Formula & Space group & Case & Functional & Remark & Result \\
\hline
trigonal SrMg$_2$S$_3$ & No. 164 & (101) slab & ML-r2SCAN+rVV10 & - & ionization potential 5.12 eV \\
monoclinic Cs$_2$Sn$_2$GeSe$_3$S$_4$ & No. 6 & - & ML-r2SCAN+rVV10 & - & hole effective mass m$_h$* 1.72 m_0 \\
Tl(0001)/1L Bi$_2$Se$_3$ contact & - & - & ML-r2SCAN+rVV10 with HSE06 band edges & this method failed a lab check & Schottky barrier Φ$_n$ -0.89 eV \\
hexagonal LaFeC$_2$ & No. 191 & (30-31) slab & ML-RPBE & - & CO adsorption energy (RPBE) -1.56 eV \\
melt-quenched amorphous Zr–Si–Ta–O (20.2 at.% Zr, 11.2 at.% Si, 1.7 at.% Ta and 66.9 at.% O) & - & - & ML-r2SCAN+rVV10 & a learned potential made the glass & mass density 4.51 g/cm3 \\
interface between Hf$_3$Si and HfO$_2$ & - & - & ML-r²SCAN & a learned potential made the glass; this method failed a lab check & metal gate effective work function 3.50 eV \\
triclinic Ge$_2$Te$_3$P$_2$S$_3$ & No. 2 & - & ML-HSE & - & estimated band gap 1.41 eV \\
Sc6P5 & C2/m & (100) surface & ML-r²SCAN & - & work function φ 3.87 eV \\
melt-quenched amorphous ZrO (atomic ratio Zr:O = 95:5, mass density 2.329 g cm⁻³) & - & - & ML-r2SCAN+rVV10 & a learned potential made the glass & elastic modulus (E) 76 GPa \\
melt-quenched amorphous Zr–Ti–Si–Hf–O (25.7 at.% Zr, 4 at.% Ti, 2 at.% Si, 1.7 at.% Hf and 66.7 at.% O) & - & - & ML-r2SCAN+rVV10 & a learned potential made the glass & elastic modulus (E) 135 GPa \\
cubic Ga$_4$AsP$_3$ & No. 215 & Mg replacing Ga & ML-DD-RSH-CAM & further charges may be stable & trap level E$_t$ − E$_v$ (0/-1) 0.03 eV \\
Ni(111) in contact with MgWO$_4$(010) & - & - & ML-r2SCAN+rVV10 with HSE06 band edges & - & Schottky barrier Φ$_n$ 0.80 eV \\
Sc$_5$Si$_3$/GaAs(100) contact & - & - & ML-r²SCAN & - & interface energy per unit area -0.50 J/m² \\
tetragonal ScCoGa$_5$ & No. 123 & - & ML-GGA-PBEsol & - & formation energy per atom -0.48 eV/atom \\
monoclinic BaBS$_3$ & No. 14 & - & ML-r2SCAN+rVV10 & - & K$_0$ 31.3 GPa \\
orthorhombic LiInTi$_2$O$_6$ & No. 26 & - & ML-r²SCAN & - & electron effective mass m* 3.1 m_0 \\
trigonal Ca$_{12}$CoPdPt$_3$Au$_6$ & No. 156 & - & ML-r²SCAN & - & formation energy per atom -0.72 eV/atom \\
cubic Mn & No. 229 & isolated In solute atom & ML-r²SCAN & - & enthalpy of solution from the pure element 0.12 eV \\
monoclinic BaSrZnO$_3$ & No. 15 & at 300 K & ML-r2SCAN+rVV10 & - & monoisotopic lattice thermal conductivity 2.69 W/mK \\
film of δ-NbN(100) on tetragonal LaOCl(001) & - & - & ML-r2SCAN+rVV10 with HSE06 band edges & this method failed a lab check & Schottky barrier Φ$_n$ 0.64 eV \\
K4Ca7CdH2SeO8 & Pbam & - & ML-r²SCAN & - & hole effective mass m$_h$* 4.4 m_0 \\
hexagonal RuGe$_3$ & No. 194 & - & ML-r²SCAN & - & estimated band gap 0.00 eV \\
cubic CaCoSb & No. 216 & pair of Sb_Ca and Ca_Sb antisite defects, charge: 0 & ML-r²SCAN & - & swap energy ΔE$_{swap}$ for two nearby atoms 2.70 eV \\
melt-quenched amorphous Ti–Pb–O (21.9 at.% Ti, 17.2 at.% Pb and 60.9 at.% O) & - & - & ML-r2SCAN+rVV10 & a learned potential made the glass & per-atom formation energy -2.63 eV/atom \\